Surrogate-model predictions

The beryllium-silicon pair (Be_{Sr}–Si_{O}) in tetragonal STO [I4/mcm] was studied in ML-predicted HSE06, where its binding energy (positive if they attract) (Be_Sr(0) + Si_O(+4) → Be_Sr–Si_O(+4)) equals 1.97 eV.
Within estimated r²SCAN, interstitial cobalt (Co_{i}) diffusion in IGZO (InGaZnO4) [P2/m] (ordered crystalline, charge state +1) is found to have a migration barrier of 0.57 eV.
Within surrogate HSE06, In on Ge's site next to O on Ge's site in diamond-cubic Ge [Fd-3m] (remark: shallow levels aren't counted) is found to have a transition level below conduction band (0/-1) of 0.18 eV.
The magnesium-phosphorus pair (Mg_{Be}–P_{O}) in alpha-beryllium oxide was studied in ML-predicted HSE06, where its binding energy (positive if they attract) (Mg_Be(0) + P_O(-1) → Mg_Be–P_O(-1)) equals 0.28 eV.